ML-r²SCAN+rVV10 predicts that amorphous Sb0.5Se0.44Sn0.06 (remark: a learned potential made the glass) has a formation energy relative to the pure elements of -0.11 eV/atom. ML-r²SCAN+rVV10 predicts that amorphous barium zirconium hafnium oxynitride (Ba0.54Zr0.3Hf0.16O0.889N0.381) (remark: a learned potential made the glass) has a formation energy relative to the pure elements of -2.74 eV/atom. ML-r²SCAN+rVV10 predicts that amorphous aluminum oxynitride (AlO0.261N0.826) (remark: a learned potential made the glass) has a formation energy relative to the pure elements of -1.76 eV/atom. ML-r²SCAN+rVV10 predicts that amorphous B0.56Al0.25H0.19 (mass density 2.339 g cm⁻³) (remark: a learned potential made the glass) has a formation energy relative to the pure elements of 0.07 eV/atom. ML-r²SCAN+rVV10 gives amorphous silicon aluminum barium boron oxynitride (Si0.88Al0.05Ba0.04B0.03O1.349N0.381) (remark: a learned potential made the glass) a formation energy relative to the pure elements of -2.49 eV/atom. ML-r2SCAN predicts that amorphous Nb0.68Si0.32 (remark: a learned potential made the glass) has a formation energy relative to the pure elements of -0.35 eV/atom. ML-r2SCAN predicts that amorphous N0.45P0.31Fe0.24 (remark: a learned potential made the glass) has a formation energy relative to the pure elements of -0.30 eV/atom. ML-r²SCAN+rVV10 gives amorphous C0.33H0.32Ta0.24N0.11 (mass density 2.050 g cm⁻³) (remark: a learned potential made the glass) a formation energy relative to the pure elements of -0.27 eV/atom. ML-r²SCAN+rVV10 predicts that amorphous boron-nitrogen-hydrogen (61 at.% B, 6 at.% N and 33 at.% H, mass density 2.158 g cm⁻³) (remark: a learned potential made the glass) has a formation energy relative to the pure elements of 0.03 eV/atom. ML-r²SCAN+rVV10 predicts that amorphous Se0.78In0.14Te0.08 (remark: a learned potential made the glass) has a formation energy relative to the pure elements of -0.12 eV/atom. ML-r2SCAN gives amorphous Co63Hf21B16 (remark: a learned potential made the glass) a formation energy relative to the pure elements of -0.14 eV/atom. ML-r²SCAN+rVV10 predicts that amorphous silicon-hydrogen (92 at.% Si and 8 at.% H, mass density 2.649 g cm⁻³) (remark: a learned potential made the glass) has a formation energy relative to the pure elements of 0.28 eV/atom. ML-r²SCAN+rVV10 predicts that amorphous Ti0.66P0.2La0.14O2.03 (remark: a learned potential made the glass) has a formation energy relative to the pure elements of -3.22 eV/atom. ML-r²SCAN+rVV10 gives amorphous aluminum boron silicon oxynitride (Al0.69B0.17Si0.14O0.628N0.628) (remark: a learned potential made the glass) a formation energy relative to the pure elements of -2.09 eV/atom. ML-r²SCAN+rVV10 predicts that amorphous Hf0.82B0.18O1.91 (remark: a learned potential made the glass) has a formation energy relative to the pure elements of -3.54 eV/atom. ML-r²SCAN+rVV10 gives amorphous Ta0.69Hf0.24Te0.07O2.34 (remark: a learned potential made the glass) a formation energy relative to the pure elements of -3.06 eV/atom.